# Machine-learning estimates for possibly hypothetical materials (not simulated directly)

Calculations on KTlF3 (space group P-1) with ML-r2SCAN yield a formation enthalpy of -2.45 eV per atom.

With ML-r2SCAN, we obtain for SrHo2Mg2Al15 (space group R-3m, #166) a formation enthalpy of -0.24 eV per atom.

Calculations on PbDyBi3Si3O13 (space group P21, #4) with ML-PBE0 yield a formation enthalpy of -2.28 eV per atom.

Calculations on Ta2Ti3Mn2 (space group C2/m, #12) with ML-r2SCAN yield a formation enthalpy of 0.00 eV per atom.

Calculations on ScCa2Ge4 (space group Immm) with ML-r2SCAN yield a formation enthalpy of -0.62 eV per atom.

Calculations on TiSn2RuO8 (space group Cmcm, #63) with ML-r2SCAN yield a formation enthalpy of -2.02 eV per atom.

Calculations on LiSrAgSnSe4 (space group I-4) with ML-r2SCAN yield a formation enthalpy of -1.06 eV per atom.

Calculations on Hf2CoIr2CuAl2 (space group P-4m2, #115) with ML-r2SCAN yield a formation enthalpy of -0.78 eV per atom.

Calculations on Hf8In3 (space group P-1) with ML-r2SCAN yield a formation enthalpy of -0.15 eV per atom.

Calculations on SrNiZn2 (space group Cmcm) with ML-r2SCAN yield a formation enthalpy of -0.22 eV per atom.

Calculations on Yb-211 (BaYb2CuO5) with ML-r2SCAN yield a formation enthalpy of -2.80 eV per atom.

Calculations on MnFe6Cu (space group P4/mmm) with ML-r2SCAN yield a formation enthalpy of 0.10 eV per atom.

Calculations on MnHg2Zr4Pb2 (space group C2/m, #12) with ML-r2SCAN yield a formation enthalpy of -0.21 eV per atom.

Calculations on Ti16Ge15NbCu56 (space group R-3m, #166) with ML-r2SCAN yield a formation enthalpy of -0.18 eV per atom.

Calculations on NH4MnBr3 (space group P63, #173) with ML-r2SCAN+U+rVV10 yield a formation enthalpy of -0.84 eV per atom.

With ML-r2SCAN, we obtain for CoRuTe4 (space group P2/m) a formation enthalpy of -0.23 eV per atom.

Calculations on BaHfTa3Te8 (space group P63/mmc, #194) with ML-r2SCAN+rVV10 yield a formation enthalpy of -0.78 eV per atom.

With ML-r2SCAN+rVV10, we obtain for Fr2KYCl6 (space group Fm-3m) a formation enthalpy of -2.52 eV per atom.

Calculations on Ca21MnB2Pd11 (space group C2/m, #12) with ML-r2SCAN yield a formation enthalpy of -0.44 eV per atom.

Calculations on InCuP (space group F-43m, #216) with ML-r2SCAN yield a formation enthalpy of 0.02 eV per atom.

Calculations on Ca28Sn7Te14S22 (space group Imm2, #44) with ML-r2SCAN yield a formation enthalpy of -1.83 eV per atom.

With ML-r2SCAN+rVV10, we obtain for Al2SiSe (space group I-42d, #122) a formation enthalpy of -0.34 eV per atom.

With ML-r2SCAN+rVV10, we obtain for P15H14N2O3 (space group C2/c) a formation enthalpy of -0.36 eV per atom.

With ML-r2SCAN, we obtain for Ca12GaP3N4 (space group Amm2, #38) a formation enthalpy of -1.07 eV per atom.

With ML-r2SCAN, we obtain for Pd3Zr4 (space group Cmcm, #63) a formation enthalpy of -0.58 eV per atom.

With ML-r2SCAN, we obtain for Na3SiH5 (space group P4/mbm, #127) a formation enthalpy of -0.21 eV per atom.

With ML-r2SCAN+U, we obtain for LaSc3O6 (space group P63/mmc, #194) a formation enthalpy of -3.78 eV per atom.

Calculations on Ba5SrAg4 (space group C2/m, #12) with ML-r2SCAN yield a formation enthalpy of -0.18 eV per atom.

Calculations on ZnV2F12 (space group Fd-3, #203) with ML-r2SCAN0 yield a formation enthalpy of -2.96 eV per atom.

With ML-r2SCAN, we obtain for Mn2Co3Ga (space group Cmmm, #65) a formation enthalpy of -0.17 eV per atom.

Calculations on RaSr3W4O4N8 (space group P1, #1) with ML-r2SCANh yield a formation enthalpy of -1.57 eV per atom.

With ML-r2SCAN, we obtain for Co16CP15 (space group Cm, #8) a formation enthalpy of -0.43 eV per atom.